{"compound": "amorphous Lu0.6Ga0.4O1.09N0.27 on Ge", "method": "ML-r²SCAN with hybrid band edges", "remark": "a learned potential made the glass; this method failed a lab check", "conduction band discontinuity (Lu0.6Ga0.4O1.09N0.27 minus Ge) [eV]": 1.7}
{"compound": "amorphous B0.37In0.36Pb0.27O0.599N0.51", "method": "ML-r²SCAN with HSE06's shift", "remark": "a learned potential made the glass; this method failed a lab check", "predicted Tauc gap [eV]": 2.5}
{"compound": "Zr2SnO6(010) surface", "space_group": "C2/m", "system": "from the bulk band edges", "method": "ML-r²SCAN+U", "IP [eV]": 7.1}
{"compound": "neodymium monoselenide (100) [Fm-3m]/zinc silicon arsenide (101) [I-42d] Schottky contact", "method": "ML-r²SCAN+rVV10 with HSE06 band edges", "remark": "this method failed a lab check; 4f levels left out", "barrier height ΦBn [eV]": 0.9}
{"compound": "Sc2Be3Zn(0001) surface", "space_group": "P63/mmc", "method": "ML-DFT-r2SCAN", "vacuum work function [eV]": 3.3}
{"compound": "AgTiSb2", "space_group": "P4/mmm", "method": "ML-DFT-r2SCAN", "plasma energy ħω_p [eV]": 4.6}
{"compound": "amorphous 68.5HfO2–21SiO2–7.2Ta2O5–3.3Al2O3 (mol%)", "method": "ML-r²SCAN with HSE06's shift", "remark": "a learned potential made the glass; this method failed a lab check", "predicted Tauc gap [eV]": 5.2}
{"compound": "SiC", "space_group": "P3m1", "system": "Al-for-C substitution", "method": "ML-r²SCAN with HSE06 band edges", "remark": "further charges may be stable", "charge-state transition level (+1/0) referenced to the VBM [eV]": 1.4}